Estimated by a model fitted to DFT

## monoclinic HfO2 (P21/c), first-neighbour pair formed by one Ba atom in place of a host Hf atom and N at an interstitial site
estimated HSE06 results
remark: shallow levels aren't counted
ε(+3/+1) − E_V: 0.85 eV

## monoclinic ZrO2, Si at a site normally held by O next to Sc substituting for Zr
surrogate HSE06 results
charge-conserving binding energy for Sc_Zr(-1) + Si_O(0) → Sc_Zr–Si_O(-1): 0.34 eV

## ZnO (P63mc), -1 state of N in interstitial configuration, wurtzite
ML-predicted HSE06 results
energy barrier for diffusion (excluding formation): 1.72 eV

## anatase TiO2, F_O-S_O pair
ML-predicted HSE06 results
remark: shallow levels aren't counted
+5/+3 charge-state transition energy above the VBM: 1.95 eV

## alpha-BeO, O at a site normally held by Be and one Cu atom in an interstitial position on neighbouring sites
ML-predicted HSE06 results
stabilization energy of the pair in O_Be(-1) + Cu_i(+1) → O_Be–Cu_i(0): 3.52 eV

## β-Si3N4 (P63/m), Mg at a site normally held by Si and Ga substituting for Si side by side
ML-HSE06 results
remark: shallow levels aren't counted
transition level above valence band (+1/0): 0 eV

## cuprite Cu2O, aluminum in place of one copper atom paired with titanium on the copper site
surrogate HSE06 results
binding energy, neutral complex from neutral partners: -0.06 eV

## hexagonal La2O3, nearest-neighbor pair of titanium substituting for lanthanum and a Cl_O substitution
estimated HSE06 results
remark: shallow levels aren't counted
+4/+2 ionization level above the VBM: 0.52 eV

## bulk 2H-MoS2, Ge_Mo-Ta_Mo pair
ML-HSE06 results
binding energy of the pair in charge state -1: -0.03 eV

## bulk hexagonal BN, nearest-neighbor pair of Zr in place of one B atom and substitutional Sr on the B sublattice
surrogate HSE06 results
fixed-charge binding energy for Sr_B(-1) + Zr_B(+1) → Sr_B–Zr_B(0): 1.8 eV

## 2H-WS2 (P63/mmc), Li at an interstitial site with Mg occupying one W site as its nearest neighbour
ML-estimated HSE06 results
remark: shallow levels aren't counted
-1/-2 charge-state transition energy above the VBM: 0.62 eV

## β-Ga2O3, nearest-neighbor pair of Mo at a Ga site and substitutional Fe on the Ga sublattice
ML-predicted HSE06 results
remark: shallow levels aren't counted
E_C − ε(+3/+2): 2.94 eV